Machine-learning estimates, not calculations

3C-SiC, Ge substituting for Si and the Zn-on-C substitution on neighbouring sites by surrogate HSE06 => complex binding energy, Ge_Si(0) + Zn_C(+2) → Ge_Si–Zn_C(+2) 0.16 eV
HfO2 [Pca21], Cu on Hf's site next to interstitial Fe by estimated HSE06 => neutral binding energy 5.81 eV
diamond cubic Si [Fd-3m], interstitial Na in the first coordination shell of an extra N atom between lattice sites by estimated HSE06 => binding energy of the 0 complex 1.2 eV
w-AlN, extra, interstitial K atom beside Ta replacing an Al atom by ML-predicted HSE06 => complex binding energy, Ta_Al(-2) + K_i(+1) → Ta_Al–K_i(-1) 1.94 eV